Surrogate-model predictions for materials that may not exist:

When PrLa7Nb8O32 (I-4) is calculated with ML-r²SCAN, the formation energy is -3.42 eV/atom.
When PbPdSi(P2O7)2 (P21/m) is calculated with ML-r²SCAN, the formation energy is -2.20 eV/atom.
We ran ML-r²SCAN on orthorhombic Y2Ni5Si3 (Ibam, no. 72) and found that its formation energy is -0.73 eV/atom.
We ran ML-r²SCAN on Sc4IrTe (Pnma) and found that its formation energy is -0.91 eV/atom.
When Ni4AgZn5 (P4/mmm) is calculated with ML-r²SCAN, the formation energy is -0.20 eV/atom.
When hexagonal Pd5GeSb (P6_3cm, no. 185) is calculated with ML-r²SCAN, the formation energy is -0.46 eV/atom.
When hexagonal Li18CaY3Al10 (P6_3mc, no. 186) is calculated with ML-r²SCAN, the formation energy is -0.21 eV/atom.
We ran ML-r²SCAN on Zr16Co21Ge8Ir3 (P-6m2) and found that its formation energy is -0.52 eV/atom.
We ran ML-r²SCAN on tetragonal Li2GdYF8 (I-4, no. 82) and found that its formation energy is -3.91 eV/atom.
When monoclinic TaVPd12Au10 (C2, no. 5) is calculated with ML-r²SCAN, the formation energy is -0.20 eV/atom.
When monoclinic Nb4Mo3Mn (C2, no. 5) is calculated with ML-r²SCAN, the formation energy is -0.03 eV/atom.
We ran ML-r2SCAN+U on monoclinic Co2GaF7 (Cc, no. 9) and found that its formation energy is -2.55 eV/atom.